Estimated by a model fitted to DFT

We ran estimated r2SCAN+rVV10 on cubic ZnSe (110)/tetragonal Pb2ZrTiO6 (100) [perovskite (110)] and found that its work of separation (WoS) is 0.97 J/m^2.
We ran estimated r2SCAN+rVV10 on rhombohedral RbDyO2 (10-14)/monoclinic ScTaO4 (110) and found that its work of separation (WoS) is 1.21 J/m^2.
When cubic YSb (100)/rhombohedral BaGeF6 (11-20) is calculated with estimated r2SCAN+rVV10 (remark: this method failed a lab check: work of separation), the work of separation (WoS) is 0.41 J/m^2.
When Sr (111) on Pb-terminated PbTiO3 (100) is calculated with estimated r2SCAN+rVV10 (remark: this method failed a lab check: a work of adhesion's change between two substrates), the interfacial cleavage energy is 1.02 J/m^2.